Formula  Theory  Remark  VBO (first layer relative to the second layer) [eV]
interface of GaSb with Al$_{0.375}$Ga$_{0.625}$As$_{0.375}$Sb$_{0.625}$, pseudomorphic on GaSb(001)  ML-HSE06 + SOC  this method failed a lab check  0.2